## CuScO2 in R-3m
ML-DFT-r2SCAN results
vibrational Helmholtz free energy at 1000 K: -243 meV per atom

## MnPrSiO5 in P-1
ML-r²SCAN+U results
vibrational Helmholtz free energy at 1000 K: -180 meV per atom

## Zn3CaO4 in P3m1
ML-DFT-r2SCAN results
vibrational Helmholtz free energy at 1000 K: -258 meV per atom

## NiLi in P-6m2
ML-DFT-r2SCAN results
vibrational Helmholtz free energy at 1000 K: -266 meV per atom

## double perovskite RhLa2ZnO6
ML-DFT-r2SCAN results
vibrational Helmholtz free energy at 1000 K: -265 meV per atom

## Fe2Au2S7 in Imma
ML-r²SCAN+U results
vibrational Helmholtz free energy at 1000 K: -323 meV per atom

## SrSc12Zn3Sb4Ir3 in P-62m
ML-DFT-r2SCAN results
vibrational Helmholtz free energy at 1000 K: -419 meV per atom

## GaSrLi3Se4 in Pc
ML-r²SCAN+rVV10 results
vibrational Helmholtz free energy at 1000 K: -380 meV per atom

## Fe11Mn4O18 in Cmmm
ML-DFT-r2SCAN results
vibrational Helmholtz free energy at 1000 K: -229 meV per atom

## MgCaAs4S12 in C2/c
ML-r²SCAN+U results
vibrational Helmholtz free energy at 1000 K: -352 meV per atom

## POI3 in C2
ML-r²SCAN+rVV10 results
vibrational Helmholtz free energy at 1000 K: -460 meV per atom

## GaMgSrSb3 in Pa-3
ML-DFT-r2SCAN results
vibrational Helmholtz free energy at 1000 K: -485 meV per atom

## IrLuSi in Pnma
ML-DFT-r2SCAN results
vibrational Helmholtz free energy at 1000 K: -384 meV per atom

## Mg4Ge5S14 in Cmm2
ML-r²SCAN+rVV10 results
vibrational Helmholtz free energy at 1000 K: -320 meV per atom

## Cu3YS3 in P-31m
ML-DFT-r2SCAN results
vibrational Helmholtz free energy at 1000 K: -393 meV per atom

## Sr6MnIn(SiO3)6 in P-1
ML-r²SCAN+U results
vibrational Helmholtz free energy at 1000 K: -217 meV per atom

## Al9Ti9Sr2RbO34 in P312
ML-DFT-r2SCAN results
vibrational Helmholtz free energy at 1000 K: -167 meV per atom

## ZnCu2GeSe2S2 in C2
ML-DFT-r2SCAN results
vibrational Helmholtz free energy at 1000 K: -389 meV per atom

## W7Y4Li2O22 in P3
ML-DFT-r2SCAN results
vibrational Helmholtz free energy at 1000 K: -214 meV per atom

## Ti5Sb3Se in P63/mcm
ML-DFT-r2SCAN results
vibrational Helmholtz free energy at 1000 K: -378 meV per atom

## Rb2O in Fm-3m
ML-r²SCAN+rVV10 results
vibrational Helmholtz free energy at 1000 K: -479 meV per atom

## CoMn3Sr11SbO21 in P212121
ML-r²SCAN+U results
vibrational Helmholtz free energy at 1000 K: -261 meV per atom

## C8H24Cl4O2Pb in Cmc21
ML-r²SCAN+rVV10 results
vibrational Helmholtz free energy at 1000 K: 18 meV per atom

## Rb2B12H12 in Fm-3
ML-DFT-r2SCAN results
vibrational Helmholtz free energy at 1000 K: 13 meV per atom